## IrTe2–single-layer WS2 interface
ML-r2SCAN+rVV10 with HSE06 band edges results
remark: this method failed a lab check
Schottky barrier to the conduction band: 1.10 eV

## Sc(0001)–single-layer PtSe2 interface
ML-r2SCAN+rVV10 with HSE06 band edges results
remark: this method failed a lab check
Schottky barrier to the conduction band: 1.38 eV